Surrogate-model predictions

| formula | space group | system | functional | remark | result |
|---|---|---|---|---|---|
| bulk 2H-WS2 | - | Fe_i-Fe_i complex | ML-predicted HSE06 | - | binding energy (positive if they attract) (Fe_i(+1) + Fe_i(+1) → Fe_i–Fe_i(+2)) -0.07 eV |
| Hf0.5Zr0.5O2 in hafnia's polar orthorhombic form, with Hf and Zr in alternate (001) planes | - | C_O substitution next to a Re_Hf substitution | ML-HSE06 | shallow levels aren't counted | 0/-1 ionization level above the VBM 3.59 eV |
| beta-Si3N4 | P63/m | 1NN complex of the Te-on-N substitution with the Y_Si substitutional defect | surrogate HSE06 | - | fixed-charge binding energy (q = +2) 2.14 eV |
| cubic BN | - | Ca on B's site next to Ta on B's site | estimated HSE06 | shallow levels aren't counted | transition level below conduction band (+1/0) 1.84 eV |
| wurtzite GaN | P63mc | Ca_Ga-Cr_i pair | surrogate HSE06 | shallow levels aren't counted | ε(+2/+1) above the valence band maximum 1.17 eV |
| hexagonal La2O3 | P-3m1 | Al_La-C_La pair | surrogate HSE06 | shallow levels aren't counted | transition level above valence band (+2/+1) 0.78 eV |
| 4H-SiC | - | F replacing a C atom paired with a Ru_C substitution | ML-HSE06 | - | binding energy (attraction positive) for F_C(+1) + Ru_C(0) → F_C–Ru_C(+1) 1.32 eV |
| bixbyite In2O3 | Ia-3 | nearest-neighbor pair of a H atom at an interstitial site and Be on the In site | ML-HSE06 | - | binding energy for Be_In(0) + H_i(+1) → Be_In–H_i(+1) 0.65 eV |
| polar orthorhombic HfO2 | - | S_O substitutional defect in the first coordination shell of the Y_Hf substitutional defect | ML-HSE06 | - | binding energy when E_F lies at mid-gap 0.09 eV |
| rock-salt MgO | - | B atom occupying a Mg site next to a Sr atom occupying a Mg site | ML-HSE06 | shallow levels aren't counted | +1/0 level, VBM-referenced 5.78 eV |
| monoclinic ZrO2 | - | I on O's site next to interstitial H | ML-estimated HSE06 | - | defect-pair binding energy for I_O(+3) + H_i(+1) → I_O–H_i(+4) -0.16 eV |
| hexagonal GeO2 | - | Y atom occupying a Ge site beside substitutional La on the Ge sublattice | ML-predicted HSE06 | - | binding energy of the complex formed via La_Ge(0) + Y_Ge(0) → La_Ge–Y_Ge(0) 1.3 eV |